Rough figures, taken from calculations and perturbed at random

approximate HSE06 hybrid DFT predicts that the complex formed by substitutional C on the O site and substitutional Ti on the Hf site in monoclinic HfO2 (remark: C_O–Ti_Hf(+6) may not be converged; the host may rearrange around C_O(+6); C_O(+6) may not be converged) has an Eb for C_O (q = +6) + Ti_Hf (q = 0) -> (C_O-Ti_Hf) (q = +6) (positive means attraction) of 0.53 eV.